| compound | space group | functional | net magnetization [μB per atom] |
|---|---|---|---|
| orthorhombic Co$_{2}$Fe$_{9}$VSi$_{4}$ | Cmmm | ML-r2SCAN | 1.38 |